Machine-learning estimates, not calculations

- 4H-SiC, F_i interstitial beside a Se atom occupying a Si site: estimated HSE06 neutral binding energy 3.08 eV
- TiC, C-site Ag with an adjacent C vacancy, rock-salt: ML-r2SCAN migration energy 5.07 eV
- hafnon, HfSiO4, Lu on the Hf sublattice and a single Ni interstitial side by side: surrogate HSE06 binding energy of the complex formed via Lu_Hf(-1) + Ni_i(+3) → Lu_Hf–Ni_i(+2) 1.57 eV
- zinc-blende GaAs, nearest-neighbor pair of a Zr atom occupying a Ga site and Hf on the Ga site: ML-estimated HSE06 fixed-charge binding energy (q = 0) -0.09 eV
- hexagonal BN, Ta-on-B substitution in the first coordination shell of a single F interstitial: ML-estimated HSE06 binding energy for all-neutral constituents 4.67 eV
- tungstenite (WS2) [P63/mmc], nearest-neighbor pair of a Sc atom occupying a W site and As in place of one W atom: ML-estimated HSE06 (remark: shallow levels aren't counted) transition level for -1/-2 relative to the VBM 0.6 eV
- GaSb [F-43m], Ge migration by the interstitial mechanism, zinc-blende, charge 0: estimated HSE06 migration barrier 0.56 eV
- α-Al2O3, C_Al substitution paired with a Fe atom at an interstitial site: ML-HSE06 (remark: shallow levels aren't counted) (-2/-3) level measured from the valence band maximum 6.48 eV
- hexagonal La2O3, complex of a Ca atom occupying a La site and Zn replacing a La atom: ML-predicted HSE06 binding energy (positive if they attract) (Ca_La(-1) + Zn_La(-1) → Ca_La–Zn_La(-2)) 0.05 eV
- NiSi2, F interstitial, fluorite-type: estimated r2SCAN migration energy 0.74 eV
- β-Si3N4, single C atom replacing N paired with an interstitial Li atom at nearest-neighbour distance: surrogate HSE06 (remark: shallow levels aren't counted) position of the +2/+1 level above the VBM 0.38 eV
- 2H-AlN, one Zr atom in place of a host Al atom as a nearest neighbour of O at an interstitial site: ML-estimated HSE06 (remark: shallow levels aren't counted) energy of the +1/-1 transition above the valence band top 2.4 eV
- β-Ga2O3, La_Ga-N_i pair: surrogate HSE06 (remark: shallow levels aren't counted) energy of the +2/+1 transition below the conduction band bottom 2.91 eV
- InP [F-43m], Cd_In-V_In pair in the -4 charge state, zinc-blende: estimated r2SCAN migration barrier 1.84 eV
- cubic In2O3, complex of substitutional In on the O sublattice and a missing O atom: surrogate HSE06 defect-pair binding energy for In_O(+1) + v_O(+2) → In_O–v_O(+3) 0.33 eV
- polar orthorhombic HfO2, W on the Hf site next to an O interstitial: ML-predicted HSE06 (remark: shallow levels aren't counted) E(0/-1) − E_VBM 3.44 eV
- cubic BAs [F-43m], V_B-Li_i complex: ML-estimated HSE06 (remark: shallow levels aren't counted) 0/-1 thermodynamic level (from VBM) 0.5 eV
- rutile SnO2, nearest-neighbor pair of Zr at a Sn site and I substituting for O: ML-predicted HSE06 binding energy (positive if they attract) (Fermi level at the valence band's top) 0.48 eV
- orthorhombic YF3, Br_int^+1: surrogate HSE06 activation energy for migration 0.98 eV
- ZrO2 [P21/c], As migration by the interstitial mechanism, monoclinic, charge +1: ML-estimated r2SCAN rate-limiting migration barrier 2.73 eV
- wurtzite ZnO [P63mc], interstitial Li next to interstitial Zn: ML-predicted HSE06 (remark: shallow levels aren't counted) charge transition level (+3/+1) below the conduction band minimum 0.25 eV
- cuprite Cu2O, first-neighbour pair formed by F occupying one O site and one Fe atom in place of a host Cu atom: ML-estimated HSE06 association energy for F_O(-1) + Fe_Cu(0) → F_O–Fe_Cu(-1) 0.31 eV
- α-quartz SiO2, Sn on the Si sublattice directly beside a vacancy left by a missing Si atom: ML-HSE06 fixed-charge binding energy (q = -2) 1.91 eV
- hexagonal GaN, complex formed by interstitial vanadium and a Ga monovacancy: surrogate DFT-HSE06 E_bind for E_F at the CBM (positive = bound) 3.91 eV
- SiGe, ordered as zinc blende (the real alloy is random), Na_i defect paired with the Si vacancy at nearest-neighbour distance: estimated HSE06 (remark: shallow levels aren't counted) thermodynamic charge transition level (-1/-2) from the valence band 0.69 eV
- CuAu-I ordered InGaAs2 [P-4m2], B_In substitution paired with a Ti atom occupying a Ga site, an ordered alloy: ML-estimated HSE06 reaction energy gain for B_In(0) + Ti_Ga(+1) → B_In–Ti_Ga(+1) -0.02 eV
- zinc-blende GaP, nearest-neighbour pair of one Si atom in place of a host P atom and the K_Ga substitutional defect: ML-estimated HSE06 Fermi-level-dependent binding energy at the conduction band's bottom -1.06 eV
- InGaZnO4 [P2/m], Y on Ga's site next to Zr on Ga's site, an ordered alloy: ML-predicted HSE06 binding energy (positive if they attract) (Y_Ga(0) + Zr_Ga(+1) → Y_Ga–Zr_Ga(+1)) 0.15 eV
- litharge-type SnO, Cl occupying one O site as a nearest neighbour of a single Sr atom replacing Sn: ML-estimated HSE06 binding energy (positive if they attract) (Cl_O(+1) + Sr_Sn(0) → Cl_O–Sr_Sn(+1)) 0 eV
- tetragonal SrTiO3 [I4/mcm], nearest-neighbour configuration of substitutional Br on the O site and the Lu-on-Ti substitution: ML-HSE06 (remark: shallow levels aren't counted) transition level above valence band (+3/+2) 0.52 eV
- diamond cubic Si [Fd-3m], interstitial Fe beside Te in place of one Si atom: ML-predicted HSE06 association energy for Te_Si(0) + Fe_i(0) → Te_Si–Fe_i(0) 0.43 eV
- HfZrO4 [Pc], one In atom in place of a host Hf atom and As at a site normally held by O on neighbouring sites, an ordered alloy: ML-predicted HSE06 stabilization energy of the pair in As_O(+7) + In_Hf(-1) → As_O–In_Hf(+6) 1.79 eV